Output of a DFT surrogate for known or invented materials:

When Ca8ZrCu4CN2 in P4/mmm is calculated with ML-r2SCAN meta-GGA, the stiffness coefficient c13 is 29 GPa.

We ran ML-r2SCAN meta-GGA on LaZr12In2Co3Ni4 in P4/mmm and found that its stiffness coefficient c13 is 77 GPa.

When SrCa5Cd3 in P63/mcm is calculated with ML-r2SCAN meta-GGA, the stiffness coefficient c13 is 15 GPa.

We ran ML-r2SCAN meta-GGA on BaCa2Ta3Nb3Cu4Ir2 in C2/m and found that its stiffness coefficient c13 is 47 GPa.

When TiMgPd in P-62m is calculated with ML-r2SCAN meta-GGA, the stiffness coefficient c13 is 87 GPa.

When Y3Mg3PtAl2 in P-62m is calculated with ML-r2SCAN meta-GGA, the stiffness coefficient c13 is 58 GPa.

When Sr4CuSi2Pd6W in I4/mmm is calculated with ML-r2SCAN meta-GGA, the stiffness coefficient c13 is 55 GPa.

We ran ML-r2SCAN meta-GGA on AlMg2 in P6222 and found that its stiffness coefficient c13 is 31 GPa.